Values estimated by a neural network for materials that may not exist (not first-principles results)

non-crystalline S0.35Sb0.33Se0.32; ML-r2SCAN+rVV10 (remark: a learned potential made the glass); Young's modulus E 20 GPa
non-crystalline Zn0.42Ga0.33Ge0.25O1.42; ML-r2SCAN+rVV10 (remark: a learned potential made the glass); Young's modulus E 88 GPa
non-crystalline phosphorus yttrium oxynitride (Y/(P+Y) = 0.24, N/(N+O) = 0.34); ML-r2SCAN+rVV10 (remark: a learned potential made the glass); Young's modulus E 97 GPa
non-crystalline Se0.74S0.22P0.04; ML-r2SCAN+rVV10 (remark: a learned potential made the glass); Young's modulus E 11 GPa